Crystal; Symmetry; Theory; Wavelength of the dip in R(λ) [nm]
NbCa5Al; #123; ML-r2SCAN; 461
ScSe5; #63; ML-r2SCAN; 417
Sr3Ni4Bi4; #217; ML-r2SCAN; 480
Y4Ni2Cu; R-3m; ML-r2SCAN; 474